Surrogate-model predictions

At the estimated r2SCAN+rVV10 level, Cmcm CsCuO(100) on Aea2 Si2CN4(100) shows a W_sep of 1.07 J m⁻². According to estimated r2SCAN+rVV10, a Ni(111) coating on cubic perovskite-type SrMoO3(110) (remark: this method has passed no lab check, and failed one on pairs that react) has a W_sep of 2.07 J m⁻².